Neural-network predictions (not first-principles results):

Compound & Symmetry & Functional & Hyperbolic window width [eV] \\
\hline
Hf$_{6}$IrSn$_{2}$ & P$\bar{6}$2m & ML-DFT (r2SCAN) & 0.00 \\